ML-r²SCAN+rVV10 gives Ca3PbSe4 in R-3m, no. 166 (at a temperature of 300 K) an isotopically pure lattice thermal conductivity of 2.70 W/(m K).

ML-r²SCAN predicts that the (0001) surface of ReAg11Bi6Sb12As6 in P-3 has a surface energy of 0.38 J/m².

ML-HSE06 + SOC gives the AlGaSb (50% Al)/InAsSb (12.5% Sb) interface on a (001) In0.125Al0.875Sb substrate (remark: this method failed a lab check) an electron barrier from the first layer into the second of -1.24 eV.

ML-r²SCAN predicts that Co3GaPr3 in Cmcm, no. 63 has a bulk modulus of 66 GPa.

ML-LDA gives AlTe5(041) in Cmcm, no. 63 a work function of 4.94 eV.

ML-r²SCAN+rVV10 predicts that amorphous Ni12Si88 (at.%, density 2.432 g/cm³) (remark: a learned potential made the glass) has a Young's modulus of 121 GPa.

an ML model of a dielectric-dependent hybrid + SOC gives the sodium tantalate/yttrium scandate interface on a (001) NaTaO3 substrate (remark: this method failed a lab check) an electron barrier from the first layer into the second of 2.76 eV.

ML-HSE06 predicts that B2H2In2O18P4Ta2(011) in P-1, no. 2 (from the bulk band edges) has an ionization energy of 6.87 eV.

ML-r²SCAN predicts that Cd2O8Ti3 in C2/m, no. 12 has a static dielectric constant of 52.3.

ML-r²SCAN gives N4Sc2Zr3 in R-3m, no. 166 a formation energy of -1.84 eV per atom.

ML-r²SCAN with HSE06's shift predicts that amorphous La2O3–ZrO2–Al2O3–SiO2 (27.1 mol% La2O3, 34.3 mol% ZrO2, 15.7 mol% Al2O3, 22.9 mol% SiO2) (remark: a learned potential made the glass; this method failed a lab check) has a predicted Tauc gap of 5.60 eV.

ML-r²SCAN predicts that Ti2Ta3B6 in Amm2 has a shear modulus of 235 GPa.

ML-r²SCAN+rVV10 predicts that N2TaTi in P4/mmm, no. 123 has a predicted band gap of 0.00 eV.

ML-r²SCAN+rVV10 gives amorphous In62Pb23Sn15 oxide (remark: a learned potential made the glass) a formation energy of -1.74 eV/atom.

ML-HSE06 gives Ba2CaSb2 in P21/c, no. 14 a predicted band gap of 1.88 eV.

ML-r²SCAN predicts that F4Fe2O in C2/c, no. 15 has an electron effective mass of 19.8 electron masses.

ML-r²SCAN with HSE06 band edges gives substitutional Al on the Zn site in ordered Mg0.75Zn0.25S in P-43m, no. 215 (growth conditions most conducive to defect formation) (remark: further charges may be stable) a formation energy with Fermi level in mid gap of -0.66 eV.

ML-r²SCAN predicts that Mg6Co3Ni7Au in C2/m has a shear modulus of 55 GPa.

ML-r²SCAN gives AsBaCdF in P4/nmm, no. 129 a mean lattice thermal conductivity with one isotope of each element at 300 K by the Boltzmann equation in r2SCAN of 3.17 W/(m K).

ML-r²SCAN predicts that Sr16Rh15In in Fm-3m has a predicted band gap of 0.00 eV.

ML-r²SCAN predicts that a neutral C vacancy in Fe6Zn2C in Fdd2 (C-rich) has a formation energy of 0.48 eV.

ML-r²SCAN gives crystalline Ni3Ti/a-Al2O3, with 4.5 O/nm² at the interface (remark: a learned potential made the glass; this method failed a lab check) an effective work function of 4.59 eV.

ML-HSE06 gives As2CuO10Ti2(001) in P21/c, no. 14 (from the bulk band edges) an ionization energy of 8.46 eV.

ML-r²SCAN+rVV10 gives strontium (001) on a C-terminated tungsten carbide (0001) substrate (remark: this method failed a lab check) a work of separation of 3.14 J/m².